To the reader: each result here is what a machine-learned model estimates the named functional would give, not a calculation or measurement. Some random noise has been added.

[ML-HSE06] The pair dissociation energy (energy needed to split the neutral pair into isolated neutral defects) for the Fe interstitial adjacent to Sc on the Si sublattice in SiGe is about 0.9 eV.
According to ML-HSE06, the overall cluster binding energy (all species neutral, positive when more stable than the fully separated parts) for a vacancy whose nearest neighbours include three Se and one Bi in Si (Fd-3m) equals about 9.9 eV.
For a pair of adjacent defects in silicon comprising the Ru_Si substitutional defect and interstitial Nb (remark: all defects neutral), the ML-HSE06 pairwise binding energy is about 1.7 eV.
The ML-HSE06 interstitial trapping energy (energy before capture minus energy after, neutral charge states throughout) for a vacant site bordered by one Al in substitutional positions in silicon after capturing one Sc atom in an interstitial position is about 2.48 eV.
Property: binding energy of the added interstitial; system: the defect in Si made by adding Cl at an interstitial site to a vacancy decorated with four Te on adjacent substitutional sites (remark: all defects neutral); ML-HSE06 value: about 0.46 eV.
What does ML-HSE06 give for the pair binding energy of a defect pair in SiGe, ordered as zinc blende (the real alloy is random) with Ta at a site normally held by Ge next to Fe at an interstitial site (remark: all defects neutral)? 1.4 eV.
